# Values estimated by a neural network for possibly hypothetical materials

[ML-r2SCAN+U] BaAgNiF6 (C2) (remark: without LO-TO splitting): top zone-centre optical mode = 450 cm-1
[ML-r2SCAN with HSE06 band edges] ordered In1.5Ga0.5O3 (Ia-3), Si(Ga), under the most favorable growth conditions for the defect (remark: further charges may be stable): ΔH_f (E_F = E_VBM + E_g/2) = -0.19 eV
[ML-r²SCAN] HfZrIr2As2 (Pm), (20-1) surface: surface energy = 1.82 J/m2
[ML-GGA-PBEsol] ZrTi7SO7 (Fm-3m): room-temperature resistivity = 98 uOhm cm
[ML-r2SCAN+rVV10] GeSe (100) on InGaSb2 (100) [zincblende (110)] (remark: this method failed a lab check): work of separation = 0.30 J/m2
[ML-HSE06 with spin–orbit coupling] In0.375Ga0.625As0.8125Sb0.1875/InAs0.9375Sb0.0625 heterostructure on a (001) InP substrate (remark: this method failed a lab check): conduction band offset E_c(InAs0.9375Sb0.0625) − E_c(In0.375Ga0.625As0.8125Sb0.1875) = -0.25 eV
[ML-r2SCAN+rVV10] a-Si0.45Li0.42Al0.13O1.3 (remark: a learned potential made the glass): gravimetric density = 2.40 g/cm³
[ML-r²SCAN] CaAgSn2 (P63/mmc): predicted band gap = 0.00 eV